Surrogate-model predictions

Calculations on Pm-3m LaZn(110) on Cmcm AgCuS(110) with ML-estimated r2SCAN+rVV10 (remark: this method failed a lab check: work of separation) yield an ideal work of separation (W_sep) of 2.2 J/m².

With ML-estimated r2SCAN+rVV10, we obtain for Pm-3m Ba3SnO(100) on P6/mmm TiB2(0001) an ideal work of separation (W_sep) of 2.3 J/m².

Calculations on an orthorhombic potassium sulfate (001)/trigonal SrMg₂Sb₂(101̄1) junction with ML-estimated r2SCAN+rVV10 yield an ideal work of separation (W_sep) of 0.4 J/m².

With ML-estimated r2SCAN+rVV10, we obtain for a cubic sodium selenide (111)/orthorhombic Ag₂BaSnSe₄(010) junction an ideal work of separation (W_sep) of 0.2 J/m².

Calculations on a tetragonal Nb₃B₂(111)/hexagonal tungsten carbide (101̄0) junction with ML-estimated r2SCAN+rVV10 yield an ideal work of separation (W_sep) of 4.9 J/m².

With ML-estimated r2SCAN+rVV10, we obtain for Fm-3m Cu(100) on Pnna BiTaO4(110) (remark: this method failed a lab check: work of separation) an ideal work of separation (W_sep) of 1.4 J/m².

With ML-estimated r2SCAN+rVV10, we obtain for a trigonal Ti₆O(0001)/hexagonal niobium diselenide (0001) junction an ideal work of separation (W_sep) of 3 J/m².

Calculations on a monoclinic tantalum diantimonide (101̄)/orthorhombic titanium digermanide (111) junction with ML-estimated r2SCAN+rVV10 yield an ideal work of separation (W_sep) of 1.4 J/m².

With ML-estimated r2SCAN+rVV10, we obtain for a marcasite-type nickel diantimonide (010)/cubic cobalt aluminide (100) junction an ideal work of separation (W_sep) of 3.6 J/m².

With ML-estimated r2SCAN+rVV10, we obtain for a monoclinic niobium diantimonide (201̄)/t-HfO₂(001) junction (remark: this method failed a lab check: work of separation) an ideal work of separation (W_sep) of 0.8 J/m².

With ML-estimated r2SCAN+rVV10, we obtain for a NaCl-type indium monotelluride (111)/orthorhombic vanadium monoboride (010) junction an ideal work of separation (W_sep) of 2.6 J/m².

Calculations on Fd-3m Pd13Te3(100) on Fm-3m ThP(100) with ML-estimated r2SCAN+rVV10 yield an ideal work of separation (W_sep) of 2.8 J/m².

With ML-estimated r2SCAN+rVV10, we obtain for Im-3m W(111) on Im-3m Mo(110) an ideal work of separation (W_sep) of 5.1 J/m².

With ML-estimated r2SCAN+rVV10, we obtain for a body-centered cubic molybdenum(111)/CsCl-type TiRe(100) junction an ideal work of separation (W_sep) of 5.8 J/m².

Calculations on a cubic Laves phase LuIr₂(100)/cubic aluminum phosphide (110) junction with ML-estimated r2SCAN+rVV10 (remark: this method failed a lab check: work of separation) yield an ideal work of separation (W_sep) of 2.5 J/m².

Calculations on Cmcm CaAg(010) on Pbcm TlF(100) with ML-estimated r2SCAN+rVV10 (remark: this method failed a lab check: work of separation) yield an ideal work of separation (W_sep) of 0.6 J/m².